Approximate values from a learned model for materials that may not exist.

| crystal | symmetry | system | theory | remark | result |
|---|---|---|---|---|---|
| melt-quenched amorphous Hf18.7Al9.5Ta5.8O66 | - | - | ML-r2SCAN+rVV10 | a learned potential made the glass | ρ 7.88 g/cc |
| hexagonal molybdenum | P63/mmc, hexagonal | dilute solid solution of barium | ML-DFT-r2SCAN | - | dissolution energy from the elemental solute 6.41 eV |
| cubic Pt7Y | Fm-3m, cubic | - | ML-DFT-PBEsol | - | bulk elastic modulus 240 GPa |
| monoclinic NNiTe | P21/c, monoclinic | - | ML-r2SCAN+rVV10 | - | ħω_p 2.56 eV |
| hexagonal ZrB2(10-11)/orthorhombic GeS(100) contact, coincidence cell 2 | - | - | ML-r2SCAN+rVV10 with HSE06 band edges | this method failed a lab check | n-type barrier height 0.67 eV |
| Ca2N/single-layer SnO | - | - | ML-r2SCAN+rVV10 | - | unrelaxed work of adhesion 1.30 J m-2 |
| orthorhombic CsCuO2 | Cmcm, orthorhombic | - | ML-DFT-HSE06 | - | predicted VBM–CBM gap 2.99 eV |
| cubic PdRh4Se8 | F-43m, cubic | - | ML-DFT-HSE06 | - | predicted VBM–CBM gap 0.00 eV |